Crystal & Symmetry & Method & Remark & Result \\
\hline
RbSrScBr6 & P-31c & ML-r2SCAN+rVV10 & - & predicted band gap 3.79 eV \\
monoclinic Co2Al9(001)/hexagonal WN(10-10) interface & - & ML-r2SCAN+rVV10 & this method failed a lab check & ideal work of separation 2.24 J/m^2 \\